A fitted model's guesses for known or invented materials.

Sr2InO4 (I4/mmm, No. 139) was studied in ML-r²SCAN, where its vib. free energy (200 K) equals 26.6 meV per atom. Within ML-r²SCAN, TiZr3O8 (P1, No. 1) is found to have a vib. free energy (200 K) of 62.2 meV per atom. BaAgP (P63/mmc) was studied in ML-r²SCAN, where its vib. free energy (200 K) equals -8.4 meV per atom. MgCrO3F2 (Cmcm, No. 63) was studied in ML-r2SCAN+U, where its vib. free energy (200 K) equals 62.8 meV per atom. Within ML-r2SCAN+rVV10, ScI2Br (P2/c, No. 13) is found to have a vib. free energy (200 K) of -18.1 meV per atom. Within ML-r²SCAN, In5S5I (Pmn21, No. 31) is found to have a vib. free energy (200 K) of -2.6 meV per atom. Na2KCoF6 (Immm, No. 71) was studied in ML-r2SCAN+U, where its vib. free energy (200 K) equals 26.9 meV per atom. Ag2ZnGeTe4 (I-4, No. 82) was studied in ML-r2SCAN+rVV10, where its vib. free energy (200 K) equals -18.6 meV per atom. Within ML-r²SCAN, Zr8PoO8Se7 (P42nm) is found to have a vib. free energy (200 K) of 29.9 meV per atom. In3BiO2 (Pmn21, No. 31) was studied in ML-r2SCAN+rVV10, where its vib. free energy (200 K) equals -0.6 meV per atom. MoBSe3 (P-3m1, No. 164) was studied in ML-r2SCAN+rVV10, where its vib. free energy (200 K) equals 35.6 meV per atom. Within ML-r2SCAN+rVV10, Tl4PbI6 (Pbam, No. 55) is found to have a vib. free energy (200 K) of -46.0 meV per atom.